Within ML-r²SCAN+rVV10 shifted to the HSE06 gap, K4LiSc2PtICl8 (P-1) is found to have a Δn at 589 nm of 0.21. Within ML-r²SCAN shifted to the HSE06 gap, K3Sb2AsCl18 (Immm) is found to have a Δn at 589 nm of 0.05. Within ML-r²SCAN+rVV10 shifted to the HSE06 gap, CrH25C31BrO8 (P-1) is found to have a Δn at 589 nm of 0.3. FrUTiAtO5 (I4/mcm) was studied in ML-r²SCAN shifted to the HSE06 gap, where its Δn at 589 nm equals 0.23. Within ML-r²SCAN shifted to the HSE06 gap, RbUAsO6 (Imma) is found to have a Δn at 589 nm of 0.05. Within ML-r²SCAN shifted to the HSE06 gap, Na2MgRhF7 (Imma) is found to have a Δn at 589 nm of 0.03. Ac4N2Po3 (P-1) was studied in ML-r²SCAN+rVV10 shifted to the HSE06 gap, where its Δn at 589 nm equals 0.3. Sm2SeSF2 (P-3m1) was studied in ML-r²SCAN shifted to the HSE06 gap, where its Δn at 589 nm equals 0.07. SmScO3 (P321) was studied in ML-r²SCAN shifted to the HSE06 gap, where its Δn at 589 nm equals 0.05. Within ML-r²SCAN+rVV10 shifted to the HSE06 gap, Na3Li(C2O4)2 (P-1) is found to have a Δn at 589 nm of 0.3. CaYAgTe3 (P21/m) was studied in ML-r²SCAN+rVV10 shifted to the HSE06 gap, where its Δn at 589 nm equals 0.16. Within ML-r²SCAN+rVV10 shifted to the HSE06 gap, LiKMgBr4 (P3m1) is found to have a Δn at 589 nm of 0.009. Within ML-r²SCAN+rVV10 shifted to the HSE06 gap, C13H13ClO2Se (P2_1) is found to have a Δn at 589 nm of 0.25. Within ML-r²SCAN shifted to the HSE06 gap, CaZr4Zn2P2O8 (P1) is found to have a Δn at 589 nm of 0.3. K5CuP2 (P6_3/mmc) was studied in ML-r²SCAN+rVV10 shifted to the HSE06 gap, where its Δn at 589 nm equals 0.9. Within ML-r²SCAN shifted to the HSE06 gap, YAg3Bi2Mo6O24 (P-1) is found to have a Δn at 589 nm of 0.09.